ML-r²SCAN predicts that orthorhombic intermetallic ErMnGa in #74 has a Young's modulus of 136 GPa.
ML-r2SCAN+U shifted to the HSE06 gap gives Sr2CoAsO6 in P-6 a birefringence at 589 nm of 0.132.